monolayer InSe on W(111)
functional: ML-r2SCAN+rVV10
unrelaxed interfacial cleavage energy: 4.38 J/m2